{"compound": "Ta", "space_group": "I4_1/amd", "system": "Rh at infinite dilution", "method": "ML-r2SCAN", "heat of solution from its element [eV]": -1.46}
{"compound": "β-AlIn0.5Ga0.5O3/β-Al1.5Ga0.5O3 on β-Al0.25Ga1.75O3(−201)", "method": "an ML model of a dielectric-dependent hybrid + spin-orbit coupling", "remark": "this method failed a lab check", "electron barrier from the first layer into the second [eV]": 0.99}
{"compound": "LiSrHfNbO6", "space_group": "F-43m", "method": "ML-r2SCAN", "shear modulus [GPa]": 93}
{"compound": "Sr3CuGa3", "space_group": "C2/m", "method": "ML-PBEsol", "resistivity at 300 K [μΩ cm]": 75}